Machine-learning estimates, not calculations

[surrogate r2SCAN] GaN (space group P63mc), P interstitial carrying total charge +1, wurtzite: migration barrier = 1.24 eV
[ML-HSE06] diamond, nearest-neighbour configuration of B on the C sublattice and the Mn interstitial: binding energy (positive if they attract) (B_C(-1) + Mn_i(+2) → B_C–Mn_i(+1)) = 2.88 eV